| Formula | Space group | Theory | low-frequency dielectric constant |
|---|---|---|---|
| BaGeS3 | No. 14 | ML-r²SCAN and r²SCAN+rVV10 | 11.5 |
| WSrO4 | No. 88 | ML-r²SCANh | 8.7 |
| ZnBaO2 | No. 152 | ML-r²SCAN+U and HSE06 | 13.2 |
| Pm2S3 | No. 167 | ML-DFT-r2SCAN | 15.4 |
| Na3Mg(CO3)2Cl | Fd-3 | ML-DFT-r2SCAN | 5.81 |
| Na2Mg2FeP3O12 | No. 5 | ML-DFT-r2SCAN | 9.5 |
| RhAg2AlLi2F10 | No. 15 | ML-DFT-r2SCAN | 6.36 |
| Mg2Sr3O2N2 | No. 166 | ML-DFT-HSE06 | 17.3 |
| Yb2LiKF8 | No. 63 | ML-r²SCAN and HSE06 | 8.7 |
| MoPr2Te4O14 | No. 2 | ML-DFT-r2SCAN | 15.2 |
| Cs6PtGa4S10 | P-1 | ML-DFT-r2SCAN | 8.2 |
| VO2F | No. 63 | ML-r²SCAN+rVV10 and HSE06 | 19.7 |
| PbCaF4 | No. 2 | ML-r²SCAN and r²SCAN+rVV10 | 18.9 |
| ZnCdAsI | No. 33 | ML-DFT-r2SCAN | 12.0 |
| Al4V2O9 | P-3c1 | ML-r²SCAN+U and HSE06 | 14.1 |
| AgNaO | No. 65 | ML-r²SCAN and r²SCAN+rVV10 | 6.7 |
| TiGeVO6 | No. 33 | ML-r²SCAN+U, with HSE06's ε∞ | 41.8 |
| Ca3SrBa2S4O2 | No. 141 | ML-DFT-r2SCAN | 15.5 |
| ErNaS2 | No. 166 | ML-r²SCAN and r²SCAN+rVV10 | 12.0 |
| MoAg2S4 | No. 111 | ML-r²SCAN and r²SCAN+rVV10 | 6.07 |
| VTa2N5 | No. 2 | ML-DFT-r2SCAN | 42.8 |
| Fe2SrSe3 | No. 6 | ML-r²SCAN+rVV10 and PBEsol+U | 19.6 |
| MoZnO4 | No. 63 | ML-DFT-r2SCAN | 9.3 |
| NiP2TeO8 | No. 11 | ML-r²SCAN+U and HSE06 | 8.7 |